Estimates for ideal, clean interfaces

Pnma Cr3C(010) on P63/mmc Pt2Si3(0001) / ML-r²SCAN+rVV10 / work of separation 4.8 J/m²
GaP(100) (F4̄3m) covered by HfGeTe₄(010) (Cmc2₁) / ML-r²SCAN+rVV10 / work of separation 0.3 J/m²
SbI₃(0001) (R3̄) covered by ZnS(101̄0) (P6₃mc) [4H polytype] / ML-r²SCAN+rVV10 / work of separation 0.2 J/m²
AgGaS₂(103) (I4̄2d) covered by ZrH₂(101) (I4/mmm) / ML-r²SCAN+rVV10 (remark: this method failed a lab check: work of separation) / work of separation 1.4 J/m²
AgLaOS(001) (P4/nmm) covered by SiSe₂(110) (Ibam) / ML-r²SCAN+rVV10 / work of separation 0.5 J/m²
ZrO₂(111) (Fm3̄m) covered by BaBr₂(001) (Pnma) / ML-r²SCAN+rVV10 / work of separation 0.5 J/m²
ZrO₂(111) (Fm3̄m) covered by HfSiS(001) (P4/nmm) / ML-r²SCAN+rVV10 (remark: this method failed a lab check: work of separation) / work of separation 0.4 J/m²
Al(100) (Fm3̄m) covered by Pd₄Se(001) (P4̄2₁c) / ML-r²SCAN+rVV10 / work of separation 4.3 J/m²